Estimates, from a fitted model

For each compound: ML-estimated lattice thermal conductivity [W/(m K)]; ML-estimated Debye characteristic temperature [K]; ML-estimated thermal conductivity [W/mK]; ML-estimated formation enthalpy [eV/atom]
Pb0.4Ge0.6S, 0.98 210 0.77 -0.45
TeC, 7.5 210 9 0.67
Ta0.81MnSb0.92P0.08 (space group F-43m, no. 216), 3.74 290 8 -0.25
Co3FeBa2Sb3P, 3.29 280 5.7 -0.57
Pt0.99Rh0.01As2, 19.0 370 15 -0.61
Pd0.995Rh0.005As2, 12.3 340 8 -0.38
FeZrSe, 11.0 350 6.2 -0.9
MnCuPbSe3, 0.93 170 0.74 -0.52
Cu1.72Zn1.16Ge0.891Si0.099Se4, 3.16 270 2.3 -0.47
GeSb3ScTe7, 0.53 180 0.67 -0.39
Fe1.9Ni1.1P, 4.96 420 6.5 -0.41
Ba2Ca0.85Eu0.15Bi2 (space group Cmc21, no. 36), 0.62 150 0.67 -1.1
BaTm6Sb2, 2.29 200 3.3 -0.69
RuGe0.05Ga2Te0.95, 2.20 260 2.8 -0.41
CuIn0.61Al0.39Te2, 3.98 210 2.6 -0.39